{"formula": "triclinic ZnGe2O5", "sg": "P-1, No. 2", "case": "vacancy-mediated Zn self-diffusion, ion charge: 2, path: the easiest", "xc": "ML-r2SCAN on a learned potential's paths", "migration energy ΔEm [eV]": 1.84}
{"formula": "monoclinic Sr3Y(CN2)2F5", "sg": "Cm, No. 8", "case": "vacancy-mediated F self-diffusion, ion charge: -1, path: the easiest", "xc": "ML-HSE06 on a learned potential's paths", "migration energy ΔEm [eV]": 0.57}
{"formula": "tetragonal Ba2Hg2OSe2F2", "sg": "I4/mmm, No. 139", "case": "vacancy-mediated F self-diffusion, ion charge: -1, path: the easiest", "xc": "ML-HSE06 on a learned potential's paths", "migration energy ΔEm [eV]": 0.67}
{"formula": "orthorhombic BaAu2SiSe4", "sg": "I222, No. 23", "case": "Se interstitial migration, path: the easiest", "xc": "ML-r2SCAN+rVV10 on a learned potential's paths", "migration energy ΔEm [eV]": 0.44}
{"formula": "monoclinic C10H14O4", "sg": "C2, No. 5", "case": "vacancy-mediated O self-diffusion, ion charge: -2, path: the easiest", "xc": "ML-r2SCAN on a learned potential's paths", "migration energy ΔEm [eV]": 1.05}
{"formula": "tetragonal ThMnSbN", "sg": "P4/nmm, No. 129", "case": "Th interstitial migration, ion charge: 2, path: the easiest", "xc": "ML-HSE06 on a learned potential's paths", "migration energy ΔEm [eV]": 1.42}
{"formula": "Ca8O7(O2)", "sg": "Immm", "case": "Ca migration by the interstitial mechanism, charge: 2, path: the easiest", "xc": "ML-HSE06 on a learned potential's paths", "migration energy ΔEm [eV]": 0.76}
{"formula": "InAlP2", "sg": "I-42d", "case": "Al migration by the vacancy mechanism, charge: 3, path: the easiest", "xc": "ML-HSE06 on a learned potential's paths", "migration energy ΔEm [eV]": 2.05}
{"formula": "orthorhombic Ag2MgYF7", "sg": "Imm2, No. 44", "case": "vacancy-mediated Ag self-diffusion, ion charge: 1, path: the easiest", "xc": "ML-r2SCAN+U on a learned potential's paths", "migration energy ΔEm [eV]": 0.15}
{"formula": "tetragonal Na5WSbS8", "sg": "I-4, No. 82", "case": "Na interstitial migration, ion charge: 1, path: the easiest", "xc": "ML-r2SCAN on a learned potential's paths", "migration energy ΔEm [eV]": 0.22}
{"formula": "cubic thallium tantalum selenide", "sg": "I-43m, No. 217", "case": "vacancy-mediated Tl self-diffusion, ion charge: 1, path: the easiest", "xc": "ML-r2SCAN+rVV10 on a learned potential's paths", "migration energy ΔEm [eV]": 0.22}
{"formula": "rhombohedral barium zirconium oxide", "sg": "R3m, No. 160", "case": "vacancy-mediated O self-diffusion, ion charge: -2, path: the easiest", "xc": "ML-HSE06 on a learned potential's paths", "migration energy ΔEm [eV]": 0.60}
{"formula": "triclinic Cs3RbSiSnTe7", "sg": "P-1, No. 2", "case": "vacancy-mediated Te self-diffusion, ion charge: -2, path: the easiest", "xc": "ML-r2SCAN+rVV10 on a learned potential's paths", "migration energy ΔEm [eV]": 0.64}
{"formula": "Ba2Ra2SnO5", "sg": "I4", "case": "Ba migration by the vacancy mechanism, charge: 2, path: the easiest", "xc": "ML-HSE06 on a learned potential's paths", "migration energy ΔEm [eV]": 1.10}
{"formula": "orthorhombic Rb2NaCoF6", "sg": "Immm, No. 71", "case": "vacancy-mediated F self-diffusion, ion charge: -1, path: the easiest", "xc": "ML-r2SCAN+U+rVV10 on a learned potential's paths", "migration energy ΔEm [eV]": 0.45}
{"formula": "orthorhombic barium cuprate", "sg": "Cmcm, No. 63", "case": "vacancy-mediated Ba self-diffusion, ion charge: 2, path: the easiest", "xc": "ML-HSE06 on a learned potential's paths", "migration energy ΔEm [eV]": 1.33}
{"formula": "rhombohedral copper indium oxide", "sg": "R-3m, No. 166", "case": "Cu interstitial migration, ion charge: 1, path: the easiest", "xc": "ML-r2SCAN on a learned potential's paths", "migration energy ΔEm [eV]": 0.12}
{"formula": "orthorhombic Ag9Sn2Hg2As34P3", "sg": "Pna21, No. 33", "case": "Hg interstitial migration, ion charge: 2, path: the easiest", "xc": "ML-HSE06 on a learned potential's paths", "migration energy ΔEm [eV]": 0.49}
{"formula": "orthorhombic KTl2TaS4", "sg": "Pmn21, No. 31", "case": "S interstitial migration, path: the easiest", "xc": "ML-r2SCAN+rVV10 on a learned potential's paths", "migration energy ΔEm [eV]": 0.56}
{"formula": "monoclinic Li9SiCN3", "sg": "P21/m, No. 11", "case": "vacancy-mediated C self-diffusion, ion charge: -3, path: the easiest", "xc": "ML-r2SCAN on a learned potential's paths", "migration energy ΔEm [eV]": 2.30}
{"formula": "trigonal GaInN2", "sg": "P3m1, No. 156", "case": "In interstitial migration, ion charge: 3, path: the easiest", "xc": "ML-HSE06 on a learned potential's paths", "migration energy ΔEm [eV]": 0.68}
{"formula": "antifluorite sodium monoxide", "case": "vacancy-mediated Na self-diffusion, ion charge: 1, path: the easiest", "xc": "ML-HSE06 on a learned potential's paths", "migration energy ΔEm [eV]": 0.26}
{"formula": "hexagonal LuAuZn", "sg": "P-62m, No. 189", "case": "vacancy-mediated Au self-diffusion, path: the easiest", "xc": "ML-r2SCAN on a learned potential's paths", "migration energy ΔEm [eV]": 1.76}
{"formula": "orthorhombic gallium monosulfide", "sg": "Pnnm, No. 58", "case": "S interstitial migration, path: the easiest", "xc": "ML-HSE06 on a learned potential's paths", "migration energy ΔEm [eV]": 0.85}